{"compound": "Sm2YMgCu2", "space_group": "Pmmm", "method": "ML-r²SCAN", "interband contribution to ε_2 at 3 eV": 9}
{"compound": "Ca2Pt3Hf", "space_group": "Fmmm", "method": "ML-r²SCAN", "interband contribution to ε_2 at 3 eV": 9}
{"compound": "Au4BaCaIn2MoRu3", "space_group": "Pmm2, No. 25", "method": "ML-r²SCAN", "interband contribution to ε_2 at 3 eV": 14}
{"compound": "Ag2CoMnSi4", "space_group": "P-31m, No. 162", "method": "ML-r²SCAN", "interband contribution to ε_2 at 3 eV": 15}